Estimated by a model fitted to DFT

- NbRh3(110) covered by In(101): estimated r2SCAN+rVV10 work of separation 3.87 J/m^2